Estimated by a model fitted to DFT

formula & symmetry & case & method & result \\
\hline
zinc blende SiGe & - & Pd on the Ge site paired with Be on the Ge site, ordered alloy phase & ML-predicted HSE06 hybrid DFT & binding energy (positive if they attract) (Fermi level at the conduction band's bottom) -0.4 eV \\
zircon-type hafnium orthosilicate & - & W on the Si site paired with W on the Hf site & ML-predicted HSE06 hybrid DFT & binding energy (positive if they attract) (W_Hf(-1) + W_Si(0) → W_Hf–W_Si(-1)) 1.03 eV \\
zinc-blende ZnS & F-43m & Cd on Zn's site next to Na on Zn's site & ML-HSE06 hybrid DFT & binding energy (positive if they attract) (Fermi level at the conduction band's bottom) 0.01 eV \\
m-hafnium dioxide & - & Co in an interstitial position paired with Te on the O site & ML-predicted HSE06 hybrid DFT & binding energy (positive if they attract) (between neutral defects) 0.57 eV \\
hexagonal lanthanum(III) oxide & P3̄m1 & vacant O site paired with Ga on the La site & surrogate HSE06 hybrid DFT & binding energy (positive if they attract) (Ga_La(-2) + v_O(+1) → Ga_La–v_O(-1)) 0.91 eV \\
β-gallia & - & Y on the Ga site paired with Ta on the Ga site & surrogate HSE06 hybrid DFT & binding energy (positive if they attract) (Fermi level at mid-gap) 0.13 eV \\
ZB indium(III) phosphide & - & Na on the In site paired with C on the P site & ML-predicted HSE06 hybrid DFT & binding energy (positive if they attract) (C_P(-1) + Na_In(0) + 2 h⁺ → C_P–Na_In(+1)) 0.85 eV \\
wurtzite ZnO & P63mc & F on O's site next to interstitial N & ML-estimated HSE06 hybrid DFT & binding energy (positive if they attract) (F_O(+1) + N_i(+1) → F_O–N_i(+2)) -0.52 eV \\
bixbyite indium sesquioxide & - & Zr on the In site paired with B on the In site & ML-estimated HSE06 hybrid DFT & binding energy (positive if they attract) (between neutral defects) 0.19 eV \\
BN (boron nitride) & F4̄3m & F on the N site paired with Al on the B site & estimated HSE06 hybrid DFT & binding energy (positive if they attract) (between neutral defects) 1.25 eV \\
zinc blende aluminium arsenide & F4̄3m & Cr in an interstitial position paired with Te on the As site & surrogate HSE06 hybrid DFT & binding energy (positive if they attract) (Te_As(+1) + Cr_i(+1) → Te_As–Cr_i(+2)) -0.32 eV \\
monoclinic zirconium oxide & - & O self-interstitial paired with C on the Zr site & ML-estimated HSE06 hybrid DFT & binding energy (positive if they attract) (C_Zr(0) + O_i(+1) → C_Zr–O_i(+1)) 1.26 eV \\
α-calcium difluoride & - & Si on the Ca site paired with Be on the Ca site & ML-estimated HSE06 hybrid DFT & binding energy (positive if they attract) (between neutral defects) 1.22 eV \\
molybdenite (molybdenum(IV) sulfide) & P6₃/mmc & Ni on the Mo site paired with F on the S site & estimated HSE06 hybrid DFT & binding energy (positive if they attract) (F_S(+1) + Ni_Mo(-1) → F_S–Ni_Mo(0)) 1.16 eV \\
alpha-stannous oxide & P4/nmm & Sc on the Sn site paired with Mg on the Sn site & estimated HSE06 hybrid DFT & binding energy (positive if they attract) (Mg_Sn(0) + Sc_Sn(+1) → Mg_Sn–Sc_Sn(+1)) 0.12 eV \\
α-aluminium oxide & - & Mo on the Al site paired with Ga on the O site & ML-HSE06 hybrid DFT & binding energy (positive if they attract) (Ga_O(+2) + Mo_Al(+1) → Ga_O–Mo_Al(+3)) 0.73 eV \\